Estimates for ideal, clean interfaces

Q: What does estimated r²SCAN+rVV10 give for a Pa-3 CuS2(100)/F-43m GaAs(110) stack (remark: this method failed a lab check: work of separation)?
A: The work of separation per unit area is 0.63 J/m^2.

Q: What does estimated r²SCAN+rVV10 give for Fd-3m Si(111) on R-3m RbHoS2(0001)?
A: The work of separation per unit area is 0.32 J/m^2.